Estimated by a model fitted to DFT

crystal & method & remark & result \\
\hline
Ga4GeO8 (001) (C2/m)/Cu2SiS3 (010) (Cc) & ML-predicted r²SCAN+rVV10 & - & work per unit area to separate the interface into two free surfaces 0.94 J m-2 \\
Fe (110) (Im-3m)/ZrSiO4 (110) (I4_1/amd) & ML-predicted r²SCAN+rVV10 & this method failed a lab check: work of separation & work per unit area to separate the interface into two free surfaces 1.21 J m-2 \\
Cu (110) (Fm-3m)/InSe (0001) (P6_3/mmc) & ML-predicted r²SCAN+rVV10 & this method failed a lab check: work of separation & work per unit area to separate the interface into two free surfaces 0.92 J m-2 \\
Ag (110) (Fm-3m)/ScNi2 (111) (Fd-3m) & ML-predicted r²SCAN+rVV10 & - & work per unit area to separate the interface into two free surfaces 2.83 J m-2 \\
Cmcm BaPd(010) on P-4m2 CdZnTe2(100) [zincblende (110)] & ML-predicted r²SCAN+rVV10 & this method failed a lab check: work of separation & work per unit area to separate the interface into two free surfaces 0.86 J m-2 \\
P63/mmc SrAgP(10-14) on Pm-3m RbCaF3(100) & ML-predicted r²SCAN+rVV10 & - & work per unit area to separate the interface into two free surfaces 0.88 J m-2 \\
Cmmm Ta5B6(010) on P63mc CdSe(11-20) & ML-predicted r²SCAN+rVV10 & this method failed a lab check: work of separation & work per unit area to separate the interface into two free surfaces 1.23 J m-2 \\
P6/mmm HfB2(0001) on P4/mbm V3B2(110) & ML-predicted r²SCAN+rVV10 & - & work per unit area to separate the interface into two free surfaces 7.23 J m-2 \\
Pm-3m NdCd(110) on P-3m1 Ta2C(0001) & ML-predicted r²SCAN+rVV10 & - & work per unit area to separate the interface into two free surfaces 3.1 J m-2 \\
Ti5Al2C3 (0001) (R-3m)/MgSe (100) (Fm-3m) & ML-predicted r²SCAN+rVV10 & this method failed a lab check: work of separation & work per unit area to separate the interface into two free surfaces 2.08 J m-2 \\
Cs (110) (Im-3m)/NbAs (101) (I4_1md) & ML-predicted r²SCAN+rVV10 & - & work per unit area to separate the interface into two free surfaces 1.25 J m-2 \\
Ta (110) (Im-3m)/ZrB2 (0001) (P6/mmm) & ML-predicted r²SCAN+rVV10 & - & work per unit area to separate the interface into two free surfaces 6.22 J m-2 \\
Pt (100) (Fm-3m)/MoS2 (0001) (P6_3/mmc) & ML-predicted r²SCAN+rVV10 & this method failed a lab check: work of separation & work per unit area to separate the interface into two free surfaces 1.71 J m-2 \\
Pbam Y4C5(010) on P63/mmc TaS2(0001) & ML-predicted r²SCAN+rVV10 & - & work per unit area to separate the interface into two free surfaces 2.04 J m-2 \\
Pca21 ZrO2(100) on I4/mmm Ba4Sb2O(001) & ML-predicted r²SCAN+rVV10 & - & work per unit area to separate the interface into two free surfaces 0.99 J m-2 \\
I4/mcm W5Si3(100) on Pmc21 AlGaN2(110) [wurtzite (10-10)] & ML-predicted r²SCAN+rVV10 & this method failed a lab check: work of separation & work per unit area to separate the interface into two free surfaces 1.9 J m-2 \\
MoC (11-20) (P-6m2)/BaMoO3 (100) (Pm-3m) & ML-predicted r²SCAN+rVV10 & - & work per unit area to separate the interface into two free surfaces 2.9 J m-2 \\
Ta2Ni (110) (I4/mcm)/WSe2 (0001) (P6_3/mmc) & ML-predicted r²SCAN+rVV10 & this method failed a lab check: work of separation & work per unit area to separate the interface into two free surfaces 1.44 J m-2 \\
ZrTe3 (001) (P2_1/m)/Ti8C5 (01-15) (R-3m) & ML-predicted r²SCAN+rVV10 & - & work per unit area to separate the interface into two free surfaces 1.77 J m-2 \\
Ag (111)/sinoite-type Si2N2O (110) & ML-predicted r²SCAN+rVV10 & this method failed its lab check & reversible work per unit area to separate the interface into two free surfaces 1.17 J m-2 \\
ZrC (100) (Fm-3m)/InBi (001) (P4/nmm) & ML-predicted r²SCAN+rVV10 & - & work per unit area to separate the interface into two free surfaces 0.87 J m-2 \\
Sr2Nb5O9 (001) (P4/mmm)/AuSn (10-11) (P6_3/mmc) & ML-predicted r²SCAN+rVV10 & - & work per unit area to separate the interface into two free surfaces 1.22 J m-2 \\
Li(110) on Ti-ended Ti5Si3(10−11) (Mn5Si3 structure) & ML-predicted r²SCAN+rVV10 & this method has passed no lab check, and failed one on pairs that react & reversible work per unit area to separate the interface into two free surfaces 1.88 J m-2 \\
YSe (100) (Fm-3m)/Zr (0001) (P6_3/mmc) & ML-predicted r²SCAN+rVV10 & - & work per unit area to separate the interface into two free surfaces 1.89 J m-2 \\